Estimates from a network trained on simulations (not calculations):

the (131) Cu2CdLi3P9 surface (Cmmm, No. 65) (from the bulk band edges) was studied in ML-HSE06 hybrid DFT, where its ionization potential equals 5.1 eV.
Within ML-r2SCAN meta-GGA, silicon yttrium lanthanum oxynitride glass (Si0.75Y0.16La0.09O1.607N0.179) (remark: a learned potential made the glass) is found to have a ΔEf of -2.9 eV atom⁻¹.